Predictions of a model fitted to DFT (not simulated directly)

When a sulfur vacancy in Pt2SiS6 (C2/m) (at the chemical potential limit most favorable to the defect) is calculated with ML-r²SCAN+rVV10 with HSE06 band edges (remark: further charges may be stable), the formation energy for EF in the middle of the band gap is 1.9 eV.

We ran ML-r²SCAN with HSE06 band edges on lutetium at the hafnium position in ordered Hf0.5Zr0.5O2 (P-4m2) (at the chemical potential limit most favorable to the defect) (remark: further charges may be stable) and found that its formation energy for EF in the middle of the band gap is -0.3 eV.

When a native gallium interstitial in GaAs (F-43m) (at the chemical potential limit most favorable to the defect) is calculated with ML-r²SCAN with HSE06 band edges (remark: further charges may be stable), the formation energy for EF in the middle of the band gap is 2.7 eV.

We ran ML-r²SCAN+rVV10 with HSE06 band edges on sulfur on the lead site in Pb3Bi2S6 (Pm) (at the chemical potential limit most favorable to the defect) (remark: further charges may be stable) and found that its formation energy for EF in the middle of the band gap is 1.2 eV.

When carbon on the oxygen site in Ca3Pb(CO3)4 (R32) (at the chemical potential limit most favorable to the defect) is calculated with ML-r²SCAN with HSE06 band edges (remark: further charges may be stable), the formation energy for EF in the middle of the band gap is 4.9 eV.

We ran ML-r²SCAN with HSE06 band edges on H on O's site in HfTiO4 (P2/c) (in the growth that favours it most) (remark: further charges may be stable) and found that its formation energy for EF in the middle of the band gap is -0.2 eV.

When Sb on Si's site in BaBeSiSe4 (Ama2) (in the growth that favours it most) is calculated with ML-r²SCAN with HSE06 band edges (remark: further charges may be stable), the formation energy for EF in the middle of the band gap is 1.1 eV.

When interstitial Mg in Cs2AgIn2GaTe6 (C2/c) is calculated with an ML model of the study of a defect (r²SCAN, against HSE06's band edges) (remark: further charges may be stable), the mid-gap defect formation energy in the most favourable chemical-potential limit is 1.9 eV.